Q: What does ML-r2SCAN+rVV10 with HSE06 band edges give for a NiSi2(111) contact to BiOI monolayer (remark: this method failed a lab check)?
A: The φ_Bn is -0.25 eV.

Q: What does ML-r2SCAN+rVV10 give for TlCl2 (space group I4_1/a)?
A: The estimated band-gap energy is 2.33 eV.

Task: estimate the ML-r2SCAN+U result for BaSrCrGdO6 (space group C2/c).
Answer: estimated band-gap energy 0.30 eV

Task: estimate the ML-r2SCAN+rVV10 with HSE06 band edges result for NaTaO3(001) (orthorhombic perovskite type) covered by K(110).
Answer: φ_Bn -0.22 eV

Task: estimate the ML-r2SCAN+rVV10 result for a stack of two NbCoTe4 monolayers (remark: this method failed a lab check).
Answer: reversible work of separation per unit interface area 0.365 J/m2

Q: What does ML-r2SCAN give for Ti2VH6 (space group Immm)?
A: The estimated band-gap energy is 0.00 eV.

Q: What does ML-r2SCAN+rVV10 with HSE06 band edges give for a film of tetragonal ZrSiS(001) on monoclinic HfZrO4(001) [ferroelectric hafnia (100)] (remark: this method failed a lab check)?
A: The φ_Bn is 1.72 eV.

Q: What does ML-r2SCAN+rVV10 give for amorphous Y62C32W6 oxide (remark: a learned potential made the glass)?
A: The formation energy is -3.27 eV per atom.

Q: What does ML-r2SCAN+rVV10 with HSE06 band edges give for P6/mmm TiB2(10-12) on F-43m BeS(111)B (remark: this method failed a lab check)?
A: The φ_Bn is 1.38 eV.

Task: estimate the ML-r2SCAN+rVV10 result for Ba6Sr3Zn2CdO12 (space group C2).
Answer: estimated band-gap energy 2.81 eV

Task: estimate the ML-r2SCAN+rVV10 result for glassy Al–Si–O (36.2 at.% Al, 3.1 at.% Si and 60.6 at.% O) (remark: a learned potential made the glass).
Answer: formation energy -3.20 eV per atom

Task: estimate the ML-HSE06, on the structure from r2SCAN+U result for Sr2Sc2O5 (space group Imma).
Answer: ε_∞ 3.56

Task: estimate the ML-r2SCAN result for YTeF (space group P6_3/mmc).
Answer: Tr(κ_L)/3 of the isotopically pure material at 300 K (BTE, r2SCAN functional) 4.6 W/m·K

Q: What does ML-r2SCAN+rVV10 give for Sn2PbSeI7Cl (space group P-1)?
A: The effective mass of electrons is 0.87 m0.

Q: What does ML-r2SCAN give for Y3Ta3As6SeS2O36 (space group Fdd2)?
A: The modulus of elasticity in shear is 35.9 GPa.

Q: What does ML-r2SCAN and HSE06 give for SrCa(O2)2 (space group R-3)?
A: The ε_∞ is 2.87.

Task: estimate the ML-r2SCAN result for amorphous Hf67Ti30Ta3 oxide (remark: a learned potential made the glass).
Answer: static dielectric constant ε_0 21.7

Q: What does ML-r2SCAN give for the B_Rh + Rh_B antisite pair in YB4SbRh4I2 (space group Cm) (charge: 0)?
A: The formation energy of a close antisite pair is 2.90 eV.

Q: What does ML-r2SCAN give for Nb3Ge on InGaP2(001)?
A: The energy per unit interface area is -0.10 J/m2.

Task: estimate the ML-r2SCAN on a learned potential's paths result for vacancy-mediated magnesium self-diffusion in CaMgIn4Sn2O12 (space group R3) (ion charge: 2, path: the easiest).
Answer: E_m 3.65 eV

Q: What does ML-r2SCAN give for CaC6H (space group P-6m2)?
A: The unscreened plasma frequency ω_p from the r²SCAN functional is 4.94 eV.

Q: What does ML-r2SCAN give for CaSO4 (space group P21/c)?
A: The effective mass of electrons is 0.54 m0.

Q: What does an ML model of a learned potential give for amorphous Ge47Si9Te44?
A: The volumetric mass density is 5.02 g cm⁻³.

Task: estimate the ML-r2SCAN+U+rVV10 result for V3BrCl7 (space group Cm).
Answer: m_h 8.4 m0

Task: estimate the ML-r2SCAN+rVV10 result for LaAlO3(10−14) (rhombohedral perovskite type) covered by Ni(001) (remark: this method failed a lab check).
Answer: interfacial cleavage energy 1.69 J/m2

Task: estimate the ML-r2SCAN result for Hf3VS8 (space group R-3m) (remark: without LO-TO splitting).
Answer: maximum zone-center phonon frequency (no LO-TO splitting) 342 cm^-1

Q: What does ML-r2SCAN give for the (010) surface of CaAl2O4 (monocalcium aluminate) (space group P2_1/m)?
A: The E_vac − E_VBM is 5.41 eV.

Task: estimate the ML-r2SCAN result for V5W4 (space group I4/mmm).
Answer: estimated band-gap energy 0.00 eV

Q: What does ML-r2SCAN with hybrid band edges give for amorphous Zr0.6Sm0.4O1.8 on GaN (remark: a learned potential made the glass; this method failed a lab check; 4f levels left out)?
A: The ΔE_c (Zr0.6Sm0.4O1.8 relative to GaN) is 1.43 eV.

Task: estimate the ML-r2SCAN+rVV10 result for Sr(111) on Ga2O3(01−12) (corundum structure) (remark: this method failed a lab check).
Answer: interfacial cleavage energy 2.12 J/m2

Task: estimate the ML-r2SCAN+rVV10 result for MoP12W7Se15S16 (space group P2_1/m).
Answer: effective mass of electrons 2.11 m0

Task: estimate the ML-r2SCAN result for a film of Sc5Si3 on InAs(110).
Answer: energy per unit interface area -0.59 J/m2